Estimated by a model fitted to DFT

estimated r2SCAN+rVV10 run on TaN(10-10) (P-6m2) on a cubic Ir(100) substrate finished: W_sep = 3.09 J/m2
estimated r2SCAN+rVV10 run on SiO2(100) (P43212) on a rhombohedral Sb2Te3(0001) substrate finished: W_sep = 0.66 J/m2
estimated r2SCAN+rVV10 run on tetragonal TiGa3(112) on a trigonal SiO2(10-10) substrate (remark: this method failed a lab check: work of separation) finished: W_sep = 2.67 J/m2
estimated r2SCAN+rVV10 run on antifluorite Rh2P(100) on a hexagonal Re(0001) substrate finished: W_sep = 5.39 J/m2
estimated r2SCAN+rVV10 run on cubic Sc3InN(111) on a L12 VIr3(111) substrate finished: W_sep = 4.5 J/m2
estimated r2SCAN+rVV10 run on F-43m BP(110) on Fm-3m Li2Te(110) finished: W_sep = 0.84 J/m2
estimated r2SCAN+rVV10 run on fcc Ag(111) on a 413 MAX phase AlTi4N3(0001) substrate finished: W_sep = 3.64 J/m2
estimated r2SCAN+rVV10 run on P42/mnm RuIn3(001) on Fm-3m LiCl(100) finished: W_sep = 0.32 J/m2
estimated r2SCAN+rVV10 run on tetragonal NbP(001) on a cubic RbI(110) substrate (remark: this method failed a lab check: work of separation) finished: W_sep = 0.66 J/m2
estimated r2SCAN+rVV10 run on Zn(0001) on ZrO2(110) (polar orthorhombic hafnia structure) (remark: this method failed a lab check: a work of adhesion's change between two substrates) finished: W_sep = 0.96 J/m2
estimated r2SCAN+rVV10 run on Ba(110)/BaF2(111) (fluorite structure) (remark: this method failed a lab check: a work of adhesion's change between two substrates) finished: W_sep = 0.44 J/m2
estimated r2SCAN+rVV10 run on rhombohedral Ti2O3(11-20) on a rhombohedral Y2C(0001) substrate finished: W_sep = 2.08 J/m2
estimated r2SCAN+rVV10 run on cubic V3Ge(110) on a cubic ZrRu(110) substrate finished: W_sep = 4.49 J/m2
estimated r2SCAN+rVV10 run on Pnma Ir2Si(001) on Pnma CaTiO3(001) (remark: this method failed a lab check: work of separation) finished: W_sep = 1.88 J/m2
estimated r2SCAN+rVV10 run on hexagonal Co(10-10) on a rhombohedral RbNdSe2(10-11) substrate (remark: this method failed a lab check: work of separation) finished: W_sep = 1.04 J/m2
estimated r2SCAN+rVV10 run on η′-Cu6Sn5(001) on an orthorhombic SrRuO3(010) substrate finished: W_sep = 1.68 J/m2
estimated r2SCAN+rVV10 run on Cu(111)/ScB2(10−11) (aluminium diboride structure) (remark: this method has passed no lab check, and failed one on pairs that react) finished: W_sep = 3.08 J/m2
estimated r2SCAN+rVV10 run on NiAl(110) on Sr-ended SrHfO3(010) (orthorhombic perovskite structure) (remark: this method failed a lab check: a work of adhesion's change between two substrates) finished: W_sep = 1.09 J/m2
estimated r2SCAN+rVV10 run on cubic VN(100) on a ZrSi2-type HfGe2(010) substrate finished: W_sep = 2.17 J/m2
estimated r2SCAN+rVV10 run on Na(110)/CaTiO3(001) (orthorhombic perovskite structure) (remark: this method failed a lab check: a work of adhesion's change between two substrates) finished: W_sep = 0.69 J/m2
estimated r2SCAN+rVV10 run on Co(0001)/W2C(101) (ζ-Fe2N structure) (remark: this method has passed no lab check, and failed one on pairs that react) finished: W_sep = 4.45 J/m2
estimated r2SCAN+rVV10 run on cubic NbO(100) on a cubic CdS(110) substrate (remark: this method failed a lab check: work of separation) finished: W_sep = 1.99 J/m2
estimated r2SCAN+rVV10 run on Fd-3m ZrMo2(111) on P63/mmc MoS2(0001) (remark: this method failed a lab check: work of separation) finished: W_sep = 2.3 J/m2
estimated r2SCAN+rVV10 run on trigonal Sb2Te(0001) on an antifluorite K2Te(111) substrate (remark: this method failed a lab check: work of separation) finished: W_sep = 0.21 J/m2